Read every value below as a machine-learned estimate of what the stated method would give, not as a calculation or measurement. Some random noise has been added.

Going by ML-predicted r²SCAN, the relaxed work of separation (impurity left on the energetically preferred surface) for the Pt(111)/B-ended TiB2(0001) boundary decorated with 3.6e14 boron atoms per square centimetre (remark: not checked against measurements) should be about 2.5 J/m^2.
Note that the ML-predicted r²SCAN work of separation for the Sn(100)/LiNbO3(11-20) stack with carbon at 3.3 atoms per nm² between the layers (remark: not checked against measurements) is about 0.3 J/m^2.
Within the ML-predicted r²SCAN approximation, the work of separation (relaxed, with the impurity staying on whichever surface gives the lower energy) for Cd(0001) on B-ended Ta2B(001) with nitrogen impurities at 1.0e15 cm⁻² where the two meet (remark: not checked against measurements) takes the value 0.5 J/m^2.
For carbon occupying one S site with the W vacancy as its nearest neighbour in monolayer WS2, the defect binding energy (pair and separate parts all uncharged, positive means bound) expected from ML-predicted HSE06 is 1.0 eV.
As for the Sb_Ge-Oᵢ complex in α-germanium, the binding energy (positive if they attract) (between neutral defects) with ML-predicted HSE06 comes out at 0.4 eV.
Within ML-predicted HSE06, the sequential binding energy (energy with which the preformed neutral cluster holds one further neutral interstitial) for one sulfur atom in an interstitial position bound to the GeV cluster in diamond cubic Si (Fd-3m, cubic) comes to about 5.3 eV.
For NiSi on Ge(001) with boron occupying one Ge site at the interface (remark: an idealized interface), the ML-predicted r²SCAN minimum segregation energy (interface minus semiconductor interior, at the most favourable site) is -0.6 eV.
Note on a substitutional aluminum impurity paired with a substitutional platinum impurity in diamond-cubic Ge: binding energy (neutral defects, energy cost of separating the pair) with ML-predicted HSE06 is about 0.4 eV.
Within ML-predicted HSE06, the binding energy (positive if they attract) (between neutral defects) for interstitial Hf next to interstitial Nb in zinc-blende SiGe (F-43m, an ordered alloy) comes to 1.6 eV.
Using ML-predicted r²SCAN+rVV10, we find that the work of separation (relaxed, with the impurity staying on whichever surface gives the lower energy) for Al(111)/SnO2(110) with 2.3 atoms of carbon per square nanometre between film and substrate (remark: this method failed a lab check: a work of adhesion's change between two substrates) is about 1.5 J/m^2.
For the chromium–nitrogen complex (Cr_Sc–Nᵢ) in C-type scandia, we find the ML-predicted HSE06 E_bind (neutral defects, positive if bound) to be about 2.3 eV.
